{"compound": "PbI2 monolayer contacted by NiSi2(111)", "method": "ML-r2SCAN+rVV10", "work of separation without relaxation [J/m2]": 0.24}
{"compound": "MoSSe monolayer (S side down) contacted by Y(0001)", "method": "ML-r2SCAN+rVV10", "work of separation without relaxation [J/m2]": 2.52}